Learned estimates of DFT results (not simulated directly)

compound	method	remark	wetting angle [degrees]
Ta-terminated TaB₂(0001)/Cr(110) interface	ML-r²SCAN+rVV10	this method failed a lab check	52
SrHfO₃(001)/Ba(110) interface	ML-r²SCAN+rVV10	this method failed a lab check	0
MoSi₂(001)/Ni(001) interface	ML-r²SCAN+rVV10	this method failed a lab check	51
Na₂O(110)/Pb(111) interface	ML-r²SCAN+rVV10	this method failed a lab check	56
Au(111) on NiSi2(110) (fluorite structure)	ML-r²SCAN+rVV10	this method failed a lab check	26
α-silicon nitride-type Si₃N₄(101̄0)/Pb(001) interface	ML-r²SCAN+rVV10	this method failed a lab check	6
RuB₂(110)/CoAl(110) interface	ML-r²SCAN+rVV10	this method failed a lab check	60
MoC(101̄1)/Li(110) interface	ML-r²SCAN+rVV10	this method failed a lab check	0